Compound & Theory & Remark & Predicted gap with tail states [eV] \\
\hline
a-Ge$_{0.71}$Al$_{0.29}$O$_{1.3}$N$_{0.37}$ & ML-HSE06 & a learned potential made the glass & 3.8 \\
a-SrO–Al$_{2}$O$_{3}$–SiO$_{2}$ (48.8 mol% SrO, 22 mol% Al$_{2}$O$_{3}$, 29.3 mol% SiO$_{2}$) & ML-HSE06 & a learned potential made the glass & 5.1 \\
a-Si$_{0.48}$La$_{0.41}$Ti$_{0.11}$O$_{1.37}$N$_{0.28}$ & ML-r2SCAN & a learned potential made the glass & 2.8 \\
a-La$_{2}$O$_{3}$–Al$_{2}$O$_{3}$–Ta$_{2}$O$_{5}$ (48 mol% La$_{2}$O$_{3}$, 28 mol% Al$_{2}$O$_{3}$, 24 mol% Ta$_{2}$O$_{5}$) & ML-HSE06 & a learned potential made the glass & 5.2 \\